Crystal & Functional & Remark & Threshold shift [V] \\
\hline
amorphous SiO2–HfO2 dielectric stack incorporating a layer of Pa–Ta–O with cation fractions of 75% Pa and 25% Ta & ML-r2SCAN & a learned potential made the glass; this method failed a lab check; the HfO2 is largely crystalline & -0.21 \\
amorphous SiO2/HfO2 with an oxide layer of 75% Ba and 25% La & ML-r2SCAN & a learned potential made the glass; this method failed a lab check; the HfO2 is largely crystalline & -1.21 \\
amorphous SiO2–HfO2 dielectric stack incorporating a layer of Eu–Ag–O with cation fractions of 75% Eu and 25% Ag & ML-r2SCAN & a learned potential made the glass; this method failed a lab check; the HfO2 is largely crystalline & -0.69 \\
amorphous SiO2–HfO2 dielectric stack incorporating a layer of Sc–Eu–O with cation fractions of 75% Sc and 25% Eu & ML-r2SCAN & a learned potential made the glass; this method failed a lab check; the HfO2 is largely crystalline & -0.19 \\
amorphous SiO2–HfO2 dielectric stack incorporating a layer of Sr–Zr–O with cation fractions of 75% Sr and 25% Zr & ML-r2SCAN & a learned potential made the glass; this method failed a lab check; the HfO2 is largely crystalline & -0.95 \\
amorphous SiO2/HfO2 with an oxide layer of 75% Sc and 25% Na & ML-r2SCAN & a learned potential made the glass; this method failed a lab check; the HfO2 is largely crystalline & -0.62 \\
amorphous SiO2–HfO2 dielectric stack incorporating a layer of Y–Ag–O with cation fractions of 75% Y and 25% Ag & ML-r2SCAN & a learned potential made the glass; this method failed a lab check; the HfO2 is largely crystalline & -0.70 \\
a-SiO2/a-HfO2 (oxide layer: 50% La + 50% Nb, 10.9×10¹⁴ cations/cm²) & ML-r2SCAN & a learned potential made the glass; this method failed a lab check; the HfO2 is largely crystalline & -0.37 \\
amorphous SiO2/HfO2 with an oxide layer of 75% B and 25% Ge & ML-r2SCAN & a learned potential made the glass; this method failed a lab check; the HfO2 is largely crystalline & -0.15 \\
amorphous SiO2/HfO2 with an oxide layer of 75% Ba and 25% Li & ML-r2SCAN & a learned potential made the glass; this method failed a lab check; the HfO2 is largely crystalline & -1.30 \\
amorphous SiO2/HfO2 with a dipole layer of Ge oxide (3.6×10¹⁴ cations/cm²) & ML-r2SCAN & a learned potential made the glass; this method failed a lab check; the HfO2 is largely crystalline & -0.06 \\
amorphous SiO2–HfO2 dielectric stack incorporating a layer of Ce–V–O with cation fractions of 50% Ce and 50% V & ML-r2SCAN & a learned potential made the glass; this method failed a lab check; the HfO2 is largely crystalline & -0.44 \\